Crystal	Space group	Case	Theory	Remark	Result
monoclinic Y<sub>6</sub>Zr<sub>6</sub>C<sub>11</sub>	C2/m, no. 12	-	ML-r2SCAN meta-GGA	-	formation energy -0.6 eV per atom
triclinic Mg<sub>4</sub>Sb<sub>2</sub>O<sub>9</sub>	P-1, no. 2	-	an ML model of an optimally tuned hybrid with spin-orbit coupling	-	predicted band gap 5.7 eV
Co<sub>0.8</sub>Ir<sub>0.16</sub>Si<sub>0.04</sub> metallic glass	-	-	ML-r2SCAN meta-GGA	a learned potential made the glass	formation energy E<sub>f</sub> 0.1 eV per atom
amorphous Sn52Ge25In23 oxide	-	-	ML-r2SCAN meta-GGA	a learned potential made the glass	zero-frequency dielectric constant 14
K3PaSn2O6	P-3m1	(0001) surface	ML-r2SCAN meta-GGA	-	ionization energy 3.4 eV
interface of In<sub>0.25</sub>Ga<sub>0.75</sub>As<sub>0.375</sub>P<sub>0.625</sub> with GaP<sub>0.9375</sub>As<sub>0.0625</sub> on a (001) Si<sub>0.46875</sub>Ge<sub>0.53125</sub> substrate	-	-	ML-HSE06 + SOC	this method failed a lab check	valence band offset of In<sub>0.25</sub>Ga<sub>0.75</sub>As<sub>0.375</sub>P<sub>0.625</sub> with respect to GaAs<sub>0.0625</sub>P<sub>0.9375</sub> 0.1 eV
GaLa deposited on a-SiO<sub>2</sub>	-	-	ML-r2SCAN meta-GGA	a learned potential made the glass	unrelaxed work of separation 2.1 J m⁻²
trigonal Sc<sub>2</sub>TeS<sub>6</sub>	P321, no. 150	neutral sulfur vacancy (V<sub>S</sub>), sulfur chemical potential at its upper limit	ML-r2SCAN meta-GGA	-	E<sub>form</sub> 0.6 eV
triclinic CaAg<sub>2</sub>WS<sub>4</sub>	P-1, no. 2	-	ML-r2SCAN meta-GGA	-	formation energy -0.9 eV per atom
interface of LaYO<sub>3</sub> with BiY<sub>0.5</sub>In<sub>0.5</sub>O<sub>3</sub> on a (001) BaSnO<sub>3</sub> substrate	-	-	an ML model of a dielectric-dependent hybrid + SOC	this method failed a lab check	conduction band offset of BiIn<sub>0.5</sub>Y<sub>0.5</sub>O<sub>3</sub> with respect to LaYO<sub>3</sub> -2.3 eV
monoclinic C<sub>16</sub>H<sub>9</sub>F<sub>3</sub>O<sub>2</sub>	Cc, no. 9	-	ML-r²SCAN+rVV10	-	electron band mass 7 m0
Mg(0001)–Ga-terminated Ti<sub>2</sub>GaC(0001) interface	-	-	ML-r²SCAN+rVV10	this method failed a lab check	separation work 1.9 J m⁻²
monoclinic Li<sub>2</sub>ZrF<sub>6</sub>	P2<sub>1</sub>/c, no. 14	-	ML-r2SCAN meta-GGA	-	predicted band gap 7.2 eV
orthorhombic Li<sub>2</sub>Mg<sub>2</sub>(SO<sub>4</sub>)<sub>3</sub>	Pbcn, no. 60	native oxygen interstitial (O<sub>i</sub>)	ML-r²SCAN with HSE06 band edges	further charges may be stable	transition level ε(0/+1) measured from the VBM 1.7 eV
Ag2Ga2TePo3	C2	neutral Ag vacancy, Ag-rich	ML-r²SCAN+rVV10	-	E<sub>form</sub> 0.1 eV
amorphous Ge83Ni17 oxide	-	-	ML-r2SCAN meta-GGA	a learned potential made the glass	zero-frequency dielectric constant 6.5